However they are worded, all statements below give machine-learned estimates of the named method's results, not calculations or measurements. Some random noise has been added.

The ML-estimated HSE06 hybrid DFT data give the E_bind (energy cost of separating the pair) for neutral pair from neutral constituents for the Se_O–Ga_In center in bixbyite indium oxide as 0.71 eV.
In this work, the total binding energy for the vacancy-centred ZnBV cluster in Si-I (remark: all defects neutral) at the ML-estimated HSE06 hybrid DFT level is 2.5 eV.
The value we adopt for the ML-estimated r2SCAN meta-GGA relaxed adhesion energy (work per area to split the interface, minimized over which surface keeps the impurity) of the Pt(001)/Hf-terminated orthorhombic perovskite-type SrHfO3(010) stack with B at 0.44 monolayer coverage between the layers (remark: not checked against measurements) is 1.8 J m-2.
The film-substrate work of separation (including relaxation, with the impurity remaining on the surface where it is more stable) obtained with ML-estimated r2SCAN+rVV10 for Pt(111) bonded to fluorite-type PbF2(111) with Ti at a coverage of 0.67 ML in between (remark: this method failed a lab check: a work of adhesion's change between two substrates) is 2.6 J m-2.
Within the ML-estimated r2SCAN+rVV10 approximation, the impurity-modified work of separation for a film of Rh(111) on delafossite-type PtCoO2(01-12) with S impurities at 1.2e15 cm⁻² at the interface (remark: this method has passed no lab check, and failed one on pairs that react) takes the value 1.0 J m-2.
What does ML-estimated HSE06 hybrid DFT give for the complex binding energy (neutral defects, positive means attraction) of the Zn-Cr pair (Zn_Si–Cr_i) in Si (silicon)? 2.3 eV.
Using ML-estimated r2SCAN meta-GGA, we find that the interface segregation energy (referenced to the dopant inside the semiconductor, negative if the best interface site attracts it) for interstitial Pt at the NiB/Si(001) interface (remark: an idealized interface) is -2.2 eV.
In ML-estimated HSE06 hybrid DFT, the binding energy (positive if they attract) (between neutral defects) associated with a vacancy of N next to Zn on N's site in Si2N2O (Cmc21) is about 2.0 eV.
In the case of the Cu<sub>Ge</sub>-Br<sub>Ge</sub> complex in Ge, the binding energy (positive if they attract) (between neutral defects) from ML-estimated HSE06 hybrid DFT is about 2.0 eV.
Entry for the Fe<sub>i</sub>–Ni<sub>La</sub> center in rhombohedral perovskite lanthanum aluminium oxide: ML-estimated HSE06 hybrid DFT binding energy (> 0 is attractive) for neutral defects = about 2.5 eV.
Our ML-estimated r2SCAN+rVV10 estimate of the relaxed work of separation for rhombohedral trifluoride-type AlF3(01-12) coated with Au(111), with H at an areal density of 9.0 nm^-2 at the boundary (remark: this method failed a lab check: a work of adhesion's change between two substrates) is about 0.3 J m-2.
With the ML-estimated r2SCAN meta-GGA functional, the best-site segregation energy for an interface between Nb3Pt and Si(001) containing one H atom in an interstitial position (remark: an idealized interface) works out to -1.6 eV.
Using ML-estimated r2SCAN meta-GGA, we find that the work of separation for Cr(110) on Zr-terminated orthorhombic perovskite-type SrZrO3(101) with B impurities at 3.0e14 cm⁻² trapped beneath the film (remark: not checked against measurements) is 1.7 J m-2.
With ML-estimated HSE06 hybrid DFT, the binding energy (positive if they attract) (between neutral defects) for a substitutional Ta dopant complexed with a substitutional Au dopant in elemental silicon is 1.45 eV.
When a defect pair of interstitial vanadium and interstitial manganese in zinc-blende Si0.5Ge0.5 (F-43m, long-range-ordered alloy) is treated with ML-estimated HSE06 hybrid DFT, the binding energy Eb (neutral defects, energy released on pairing) is 1.2 eV.
In the case of a single Al interstitial attached to the dopant-decorated vacancy Sn3V in diamond cubic Si, the capture energy (drop in energy on adding one neutral interstitial to the neutral cluster) from ML-estimated HSE06 hybrid DFT is 3.1 eV.
